LiCa2ReN4 (Pmn21) was studied in ML-r2SCAN, where its valence-band hole effective mass equals 4.7 m_0.
Si2SeSO10 (C2/m) was studied in ML-r2SCAN, where its valence-band hole effective mass equals 6.0 m_0.
LiBaGaAs2 (C2/m) was studied in ML-r2SCAN, where its valence-band hole effective mass equals 0.56 m_0.
Ba3S4Br2 (C2/c) was studied in ML-r2SCAN+rVV10, where its valence-band hole effective mass equals 2.84 m_0.
Na3MoF6 (P21/c) was studied in ML-r2SCAN, where its valence-band hole effective mass equals 28.1 m_0.
Within ML-r2SCAN, CuBa(SO4)2 (C2/m) is found to have a valence-band hole effective mass of 7.5 m_0.
LiSrRhH6 (F-43m) was studied in ML-r2SCAN, where its valence-band hole effective mass equals 11.9 m_0.
Within ML-r2SCAN+rVV10, Ag2TeBr6 (R3) is found to have a valence-band hole effective mass of 2.16 m_0.
KNb2GaCl2O6 (Cmcm) was studied in ML-r2SCAN+rVV10, where its valence-band hole effective mass equals 3.04 m_0.
Sr19O18(O2) (P4/n) was studied in ML-r2SCAN, where its valence-band hole effective mass equals 2.73 m_0.
Within ML-r2SCAN+rVV10, Te6BiAg2As (P21/c) is found to have a valence-band hole effective mass of 0.52 m_0.
Within ML-r2SCAN+rVV10, H6C3NClO4 (Cc) is found to have a valence-band hole effective mass of 7.2 m_0.
Within ML-r2SCAN, Al7InSn4As8 (P-1) is found to have a valence-band hole effective mass of 0.46 m_0.
AgPdAuN4 (P41) was studied in ML-r2SCAN, where its valence-band hole effective mass equals 1.12 m_0.
AgBS4O14 (P21/c) was studied in ML-r2SCAN, where its valence-band hole effective mass equals 23.0 m_0.
CsCrGe2Cl8 (P-3) was studied in ML-r2SCAN+U+rVV10, where its valence-band hole effective mass equals 3.3 m_0.